Approximate values from a learned model for known or invented materials (not simulated directly):

ML-DFT-r2SCAN run on melt-quenched amorphous SiO2–Al2O3–Sc2O3 (60.1 mol% SiO2, 28 mol% Al2O3, 11.9 mol% Sc2O3) (remark: a learned potential made the glass) finished: estimated E_gap (incl. tail states) = 4.30 eV
ML-DFT-r2SCAN run on monoclinic NaYMgWO6 [P2_1], neutral vacant oxygen site, O-rich finished: formation enthalpy = 6.12 eV